Approximate values from a learned model for known or invented materials (not first-principles results).

Crystal  Symmetry  System  Functional  E_form [eV]
tricobalt carbide  P6₃22  neutral vacancy on the cobalt sublattice (V_Co), Co-rich conditions  ML-DFT-r2SCAN  1.11
Co8Mn7CrSe16  P-4  neutral Se vacancy, Se-rich  ML-DFT-r2SCAN  3.61
LaNi4CuGa2  R-3m  neutral Cu vacancy, Cu-rich  ML-DFT-r2SCAN  0.87
Bi₄F₆O₆Zn₃  I4̄3m  neutral vacancy on the zinc sublattice (V_Zn), Zn-rich conditions  ML-DFT-r2SCAN  5.86
F₆RbSe  R3̄m  neutral vacancy on the selenium sublattice (V_Se), Se-rich conditions  ML-DFT-r2SCAN  4.84
Bi₄LiPt₂  R3̄m  neutral vacancy on the lithium sublattice (V_Li), Li-rich conditions  ML-DFT-r2SCAN  1.07
GaW₆  P1̄  neutral vacancy on the tungsten sublattice (V_W), W-rich conditions  ML-DFT-r2SCAN  2.30
Na2CdZrTeSe3  Cm  neutral Se vacancy, Se-rich  ML-r²SCAN+rVV10  3.06